Machine-learning estimates (not simulated directly):

Task: estimate the ML-DFT-r2SCAN result for AlZr3In2C2 in P3m1.
Answer: width of the hyperbolic frequency range 0.00 eV

Q: What does ML-DFT-r2SCAN give for Ti3Re2Cu in #123?
A: The width of the hyperbolic frequency range is 0.00 eV.

Task: estimate the ML-DFT-r2SCAN result for La3B20 in #65.
Answer: width of the hyperbolic frequency range 0.00 eV

Q: What does ML-DFT-r2SCAN give for La6MgRu2 in #12?
A: The width of the hyperbolic frequency range is 0.00 eV.

Task: estimate the ML-DFT-r2SCAN result for HfZrTiPd in #99.
Answer: width of the hyperbolic frequency range 0.00 eV

Q: What does ML-DFT-r2SCAN give for Ag4Zn3In in #123?
A: The width of the hyperbolic frequency range is 0.00 eV.

Task: estimate the ML-DFT-r2SCAN result for Ca2LaDyCuAu4 in #82.
Answer: width of the hyperbolic frequency range 0.00 eV

Task: estimate the ML-r2SCAN+rVV10 result for Sb2S in #11.
Answer: width of the hyperbolic frequency range 0.00 eV